formula & space group & system & method & remark & result \\
\hline
amorphous germanium-antimony-tellurium (10 at.% Ge, 25 at.% Sb and 65 at.% Te) & - & - & ML-r2SCAN+D3 & a learned potential made the glass & energy of formation per atom 0.01 eV atom⁻¹ \\
orthorhombic CdO5PdSr2 & Cmc2_1 & palladium-on-cadmium antisite (Pd_Cd) & ML-DD-RSH-CAM & further charges may be stable & donor level (1+/0) above E_v 1.99 eV \\
Mn2Cr2NiSb6Ru & P-3m1 & - & ML-r2SCAN meta-GGA & - & K_0 81 GPa \\
monoclinic MnMo5S8Tb & Cc & - & ML-HSE06 hybrid DFT & 4f levels left out & predicted band gap 1.50 eV \\
Bi3Se4 bilayer & - & - & ML-r2SCAN+rVV10 & this method failed a lab check & work of separation W_sep 0.315 J/m2 \\
PbTe(100) [Fm-3m]/Si3N4(10-10) [P31c] junction & - & - & ML-r2SCAN+rVV10 with HSE06 band edges & - & valence band lineup (PbTe measured from Si3N4) 1.64 eV \\
cubic Ge6Ir7La4 & Im-3m & - & ML-PBEsol+SOC & - & electrical resistivity at 300 K 71 μΩ-cm \\
amorphous Si66Bi34 oxynitride with 5% N & - & - & ML-r2SCAN+rVV10 & a learned potential made the glass & mass density ρ_m 4.65 g/cm³ \\
amorphous Hf24Al8.7Ti2.1O65.2 & - & - & ML-r2SCAN+rVV10 & a learned potential made the glass & elastic modulus (E) 151 GPa \\
triclinic BRbRh14S2Sn & P1 & - & ML-r2SCAN meta-GGA & - & predicted band gap 0.00 eV \\
TiNbOs2 & Fm-3m & (331) surface & ML-r2SCAN meta-GGA & - & vacuum work function 4.19 eV \\
Ca2CoB10 & Pbam & - & ML-r2SCAN meta-GGA & - & plasma energy 1.82 eV \\
fcc copper & - & Hf at infinite dilution & ML-r2SCAN meta-GGA & - & ΔH_sol (elemental solute reference) 0.60 eV \\
BaMgF4(010) [Cmc2_1]/BiVO4(110) [C2/c] junction & - & - & ML-r2SCAN+rVV10 with HSE06 band edges & - & valence band lineup (BaMgF4 measured from BiVO4) -3.27 eV \\
MgV13O18 & P1 & - & ML-r2SCAN+U & - & m_h* 13.5 m₀ \\
monoclinic AgF4OV & P2_1/c & - & ML-HSE06 hybrid DFT & - & predicted band gap 3.26 eV \\
Al(111) on LaAlO3(10−10) (rhombohedral perovskite structure) & - & - & ML-r2SCAN+rVV10 & this method failed a lab check & W_sep 0.99 J/m2 \\
triclinic calcium pyroborate (Ca2B2O5) & P-1 & - & ML-r2SCAN meta-GGA & - & formation energy from the elements -3.06 eV atom⁻¹ \\
Tl2CdZnF6 & P4/mmm & - & ML-HSE06 hybrid DFT & - & optical permittivity ε_opt 3.06 \\
crystalline Ti3IrN4/HfO2 interface, with 4.5 interfacial O atoms per nm² & - & - & ML-r2SCAN meta-GGA & a learned potential made the glass; this method failed a lab check & eWF 5.11 eV \\
HfV2SnO9 & P21 & - & ML-HSE06 hybrid DFT & - & predicted band gap 4.33 eV \\
Ga4SeO5 & C2/c & (100) surface, from the bulk band edges & ML-r2SCAN meta-GGA & - & ionization potential (IP) 6.40 eV \\
tetragonal B2GeMo5 & I4/mcm & - & ML-r2SCAN meta-GGA & - & predicted band gap 0.00 eV \\
orthorhombic AgB16W15 & Cmm2 & (0 1 0) facet & ML-r2SCAN meta-GGA & - & γ_surf 2.28 J/m2 \\